- PdHg(101) [P4/mmm]/BiVO4(010) [Pbcn]: ML-r²SCAN+rVV10 smallest cross-interface atomic separation 2.28 Å